Au (001)/rock salt-type NaF (001) interface by ML-r²SCAN+rVV10 (remark: this method failed a lab check) -> ideal work of separation 0.4 J/m²
Sc2NiAgGa4 (Amm2) by ML-r2SCAN -> shear modulus G 62 GPa